Machine-learning estimates, not calculations

Fm-3m Cs2TeBr6(111) with a P42/mnm TaO2(100) overlayer by estimated r²SCAN+rVV10 (remark: this method failed a lab check: work of separation) -> work of separation 0.4 J/m²
I4/mcm Ta5Si3(211) with a P63/mmc Ti(10-10) overlayer by estimated r²SCAN+rVV10 -> work of separation 4.5 J/m²
P-3m1 PtS2(0001) with a P63/mmc VP(10-10) overlayer by estimated r²SCAN+rVV10 (remark: this method failed a lab check: work of separation) -> work of separation 0.5 J/m²
Cmcm HfSi2(010) with an I4/mcm Ni2B(211) overlayer by estimated r²SCAN+rVV10 -> work of separation 4.1 J/m²
I4/mmm TiGa3(001) with an I4/m Nb5Te4(110) overlayer by estimated r²SCAN+rVV10 -> work of separation 1.6 J/m²
Fm-3m Au(111) with a Cmcm ScGe2(010) overlayer by estimated r²SCAN+rVV10 -> work of separation 2.5 J/m²
R-3m Bi2GeTe4(0001) with a P-31c Ti6O(0001) overlayer by estimated r²SCAN+rVV10 (remark: this method failed a lab check: work of separation) -> work of separation 1.9 J/m²
P63/mmc PdTe(10-10) with a Fm-3m Cu(100) overlayer by estimated r²SCAN+rVV10 -> work of separation 1.8 J/m²